Output of a DFT surrogate for possibly hypothetical materials:

When KCuS2 (P4/mbm) is calculated with ML-r2SCAN, the formation energy is -0.68 eV per atom. We ran ML-r2SCAN on the (101) surface of CrNb7Si8O32 (I-42m) and found that its surface energy is 1.20 J/m². We ran ML-r2SCAN on amorphous Se61Al34Ti5 oxide (remark: a learned potential made the glass) and found that its estimated gap with tail states is 3.17 eV. When LuAlCr2Pt3O14 (C2/m) is calculated with ML-r2SCAN, the formation energy is -1.71 eV per atom. We ran ML-r2SCAN+U on CaTi2O2N2 (R-3m) and found that its electronic permittivity is 7.78. When Li3Ga(BO3)2 (P-1) is calculated with ML-r2SCAN, the hole mass is 8.2 m_e. When defect chalcopyrite ZnAl2Te4 (temperature: 300 K) is calculated with ML-r2SCAN, the isotopically pure lattice thermal conductivity is 6.4 W/(m K). When V3BSe3 (P63/m) is calculated with ML-r2SCAN, the plasma frequency is 0.86 eV. We ran ML-r2SCAN+rVV10 with HSE06 band edges on substitutional O on the P site in BaP3 (C2/m) (remark: further charges may be stable) and found that its transition level above valence band (+1/0) is 0.40 eV. When Mg7CdSn16(11-22) (P6/mmm) is calculated with ML-r2SCAN, the work function is 4.02 eV. We ran ML-r2SCAN+rVV10 on Ag2Be13Te14 (R3m) and found that its formation energy is -0.38 eV per atom. We ran ML-r2SCAN on TaMn9Zn11Ga3 (Pm) and found that its estimated band gap is 0.00 eV.